Compound, Method, Result
"orthorhombic GeSe (001)/orthorhombic CdP2 (110), fit 3", ML-r2SCAN+rVV10 with HSE06 band edges, valence band offset Ev(GeSe) − Ev(CdP2) 0.27 eV
tetragonal Sr4P2O (001)/orthorhombic BaZnF4 (010), ML-r2SCAN+rVV10 with HSE06 band edges, valence band offset Ev(Sr4P2O) − Ev(BaZnF4) 5.52 eV
"hexagonal SrAgP (0001)/cubic Si (110), fit 2", ML-r2SCAN+rVV10 with HSE06 band edges, valence band offset Ev(SrAgP) − Ev(Si) 0.53 eV
hexagonal Li3N (10-10)/orthorhombic RuAs2 (010), ML-r2SCAN+rVV10 with HSE06 band edges, valence band offset Ev(Li3N) − Ev(RuAs2) 0.24 eV